# ML estimates (not first-principles results)

## SnGe$_{7}$Te$_{8}$ (P-3, trigonal)
ML-r2SCAN+rVV10 results
predicted E$_{g}$: 0.4 eV